Machine-learning estimates, not calculations

According to ML-estimated r²SCAN+rVV10, the Cd(0001)–BaF2(111) interface (remark: this method failed a lab check: a work of adhesion's change between two substrates) has an interface separation energy of 0.39 J/m2.
According to ML-estimated r²SCAN+rVV10, ZnAl2O4(100) covered by ZrS(001) (remark: this method failed a lab check: work of separation) has a work of separation per unit area of 1.39 J/m2.
At the ML-estimated r²SCAN+rVV10 level, TiO2(112) [I41/amd] covered by Y4C5(100) (remark: this method failed a lab check: work of separation) shows a work of separation per unit area of 1.58 J/m2.
At the ML-estimated r²SCAN+rVV10 level, HgCdTe2(100) [zincblende (110)] covered by Mo3Al2C(100) (remark: this method failed a lab check: work of separation) shows a work of separation per unit area of 1.81 J/m2.
According to ML-estimated r²SCAN+rVV10, PdSe(001) covered by MoSi2(001) (remark: this method failed a lab check: work of separation) has a work of separation per unit area of 2.28 J/m2.
At the ML-estimated r²SCAN+rVV10 level, LiRhO2(0001) covered by RuAs2(010) shows a work of separation per unit area of 0.6 J/m2.
At the ML-estimated r²SCAN+rVV10 level, GaPO4(0001) covered by ThN(111) (remark: this method failed a lab check: work of separation) shows a work of separation per unit area of 3.42 J/m2.
According to ML-estimated r²SCAN+rVV10, R-3m CuRhO2(10-14) on Cmc21 Ag2GeS3(100) has a work of separation per unit area of 0.89 J/m2.
At the ML-estimated r²SCAN+rVV10 level, B13C2(0001) covered by Al(111) shows a work of separation per unit area of 2.91 J/m2.
At the ML-estimated r²SCAN+rVV10 level, ScPt3(111) covered by RuB2(100) shows a work of separation per unit area of 3.72 J/m2.
At the ML-estimated r²SCAN+rVV10 level, LaCrO3(100) covered by rhombohedral LaAlO3(11-20) shows a work of separation per unit area of 3.58 J/m2.
At the ML-estimated r²SCAN+rVV10 level, TaP(001) covered by Ir2P(111) shows a work of separation per unit area of 5.06 J/m2.
At the ML-estimated r²SCAN+rVV10 level, PbCl2(001) covered by NbSb2(20-1) (remark: this method failed a lab check: work of separation) shows a work of separation per unit area of 0.42 J/m2.
According to ML-estimated r²SCAN+rVV10, P63/mcm Hf5Al3N(10-10) on Pm-3m MgAg(110) has a work of separation per unit area of 2.66 J/m2.
At the ML-estimated r²SCAN+rVV10 level, P4/mcc TaTe4(100) on P213 RuSi(100) (remark: this method failed a lab check: work of separation) shows a work of separation per unit area of 1.39 J/m2.
According to ML-estimated r²SCAN+rVV10, NbIr(110) covered by Hf(10-11) has a work of separation per unit area of 5.04 J/m2.
According to ML-estimated r²SCAN+rVV10, WN(10-10) covered by PrMg(110) has a work of separation per unit area of 2.76 J/m2.
At the ML-estimated r²SCAN+rVV10 level, Fm-3m LaSe(100) on Pnma MoO3(100) (remark: this method failed a lab check: work of separation) shows a work of separation per unit area of 2.7 J/m2.
At the ML-estimated r²SCAN+rVV10 level, Fm-3m LaSe(100) on Pmmn TaNi3(010) shows a work of separation per unit area of 2.93 J/m2.
According to ML-estimated r²SCAN+rVV10, Au(111) covered by ZrSiS(001) has a work of separation per unit area of 0.81 J/m2.
According to ML-estimated r²SCAN+rVV10, P42/nmc ZrO2(100) on R-3c Ga2O3(01-12) has a work of separation per unit area of 2 J/m2.
At the ML-estimated r²SCAN+rVV10 level, TiO2(112) [I41/amd] covered by ZnGa2Se4(100) shows a work of separation per unit area of 0.48 J/m2.
According to ML-estimated r²SCAN+rVV10, P6/mmm YCu5(10-10) on P63/mmc Er(10-10) has a work of separation per unit area of 3.05 J/m2.
At the ML-estimated r²SCAN+rVV10 level, B13C2(01-15) covered by ThSe(100) shows a work of separation per unit area of 3.79 J/m2.
According to ML-estimated r²SCAN+rVV10, Im-3m V(110) on P63/mmc BN(0001) (remark: this method failed a lab check: work of separation) has a work of separation per unit area of 0.75 J/m2.
According to ML-estimated r²SCAN+rVV10, PtSi(101) covered by Ti6Ge5(010) has a work of separation per unit area of 3.06 J/m2.
At the ML-estimated r²SCAN+rVV10 level, CaO(100) covered by Ba3GeO(010) shows a work of separation per unit area of 0.61 J/m2.
According to ML-estimated r²SCAN+rVV10, LaZn5(11-21) covered by TbTe(100) has a work of separation per unit area of 1.22 J/m2.
According to ML-estimated r²SCAN+rVV10, Ti3Al(10-10) covered by HfB2(10-11) has a work of separation per unit area of 4.18 J/m2.
According to ML-estimated r²SCAN+rVV10, PdCoO2(01-15) covered by YPt3(110) has a work of separation per unit area of 2.61 J/m2.
At the ML-estimated r²SCAN+rVV10 level, K2Se(111) covered by Pm(0001) (remark: this method failed a lab check: work of separation) shows a work of separation per unit area of 0.45 J/m2.
According to ML-estimated r²SCAN+rVV10, RbLuS2(10-14) covered by KErS2(10-14) has a work of separation per unit area of 1.09 J/m2.